Crystal & Symmetry & Case & Method & Remark & Result \\
\hline
F-43m BeS(110) on Pnma CaH2(001) & - & - & ML-r²SCAN+rVV10 with HSE06 band edges & - & valence offset (film less substrate) 0.3 eV \\
amorphous Al47Si45Ti8 oxide & - & - & ML-r2SCAN & a learned potential made the glass & formation energy -3.0 eV/atom \\
trigonal Sr6Y3Ga2GeV6O27 (0001) surface & P-31m & - & ML-r2SCAN & - & surface energy 1.1 J/m2 \\
P63/mmc Mg(0001) on Fm-3m PbS(100), fit 2 & - & - & ML-r²SCAN+rVV10 with HSE06 band edges & this method failed a lab check & electron barrier -0.3 eV \\
monoclinic CaS3O9 & Cc & - & ML-r2SCAN & - & formation energy -1.7 eV/atom \\
orthorhombic Ni2In2O5 & Ima2 & interchange of one In atom and one Ni atom, charge: 0 & ML-r2SCAN & - & energy to exchange two nearby atoms 0.5 eV \\
tetragonal MoMnGa & P4/mmm & - & ML-r2SCAN & - & bulk modulus 147 GPa \\
monoclinic Sc2Ba3HO6F & P2/m & - & ML-r2SCAN & - & bulk modulus 92 GPa \\
Be2Ge2As3P & C2 & Al on Ge's site & ML-r²SCAN with HSE06 band edges & further charges may be stable & transition level above valence band (0/-1) 0.0 eV \\
C9H8Cl2O & P21/c & - & ML-r2SCAN & - & electron effective mass 5 m_e \\
fcc Au & - & dilute Mn impurity & ML-r2SCAN & - & heat of solution from its element -0.9 eV \\
monoclinic Hf4Nb4Bi2S13 (121) surface & Pm & - & ML-RPBE & - & adsorption energy of O by RPBE -1.0 eV \\
tetragonal Ti4Os5P & P4/mmm & - & ML-PBEsol & - & formation energy -0.6 eV/atom \\
monoclinic YNbO4 & P2/c & interchange of one Nb atom and one Y atom, charge: 0 & ML-r2SCAN & - & energy to exchange two nearby atoms 2.6 eV \\
monoclinic C14H8Ag2N6O & C2/c & interchange of one N atom and one O atom, charge: 0 & ML-r²SCAN+rVV10 & - & energy to exchange two nearby atoms 0.6 eV \\
monoclinic GdTa6SbSe6 & P2_1 & - & ML-r²SCAN+rVV10 & - & shear modulus 48 GPa \\
Ba5Mg2In4Sn5 & Cmm2 & - & ML-r2SCAN & - & bulk modulus 35 GPa \\
Bi6O8S & C2/m & - & ML-r2SCAN & - & formation energy -1.2 eV/atom \\
hexagonal La2Ti5Co16Ni4Bi2 (0001) surface & P6_3/mmc & - & ML-RPBE & - & adsorption energy of O by RPBE -0.3 eV \\
ZnSe2 & Pa-3 & (100) surface & ML-r2SCAN & - & surface energy 0.3 J/m2 \\
trigonal PdGeIrSe6 & P-31c & - & ML-HSE06 & - & estimated band gap 0.0 eV \\
monoclinic K2Ag2PuS4 & C2/m & S_K defect & ML-HSE06 & further charges may be stable & transition level above valence band (+1/0) 0.5 eV \\
a-TiZrO4 on InGaAs2 & - & - & ML-r²SCAN with hybrid band edges & a learned potential made the glass; this method failed a lab check & electron barrier 1.7 eV \\
Rb3LiCa5SnBr16 & C2/m & - & ML-r²SCAN+rVV10 & - & electron effective mass 1.9 m_e \\
hexagonal Th6FeTe2 & P-62m & - & ML-r2SCAN & - & shear modulus 33 GPa \\
Cs8ThPt6 & R-3 & - & ML-HSE06 & - & estimated band gap 0.6 eV \\
orthorhombic V6SiB & Pmc2_1 & boron hopping between interstitial positions, path: the easiest & ML-r²SCAN on a learned potential's paths & - & migration barrier 1.1 eV \\
triclinic Ce3PuN6 & P-1 & calculated at 300 K & ML-r2SCAN & - & isotopically pure lattice thermal conductivity 6 W/(m K) \\
amorphous Y26.6Si8.7Al4.4O53.1N7.2 & - & - & an ML model of a learned potential & - & density 4.5 g/cm³ \\
trigonal ordered Ge0.25Si0.75O2 & P3_221 & Sb_Ge defect, optimal growth conditions for forming the defect & ML-r²SCAN with HSE06 band edges & further charges may be stable & formation energy with Fermi level in mid gap 1.7 eV \\
hexagonal CdSe(10-10) with a cubic HfRu(110) overlayer & - & - & ML-r²SCAN+rVV10 with HSE06 band edges & this method failed a lab check & electron barrier -0.2 eV \\
TiNb(PO4)3 & R3c & - & ML-HSE06 & - & electronic permittivity 3.2 \\